Surrogate-model predictions for known or invented materials (not simulated directly):

ML-r2SCAN+rVV10 with HSE06 band edges gives La2O2S(0001) with an Al(111) overlayer (remark: this method failed a lab check) an electron barrier of 0.86 eV.
ML-r2SCAN+rVV10 with HSE06 band edges predicts that I4/mmm WSi2(110) on C2/c SrGa4O7(110) (remark: this method failed a lab check) has an electron barrier of 0.73 eV.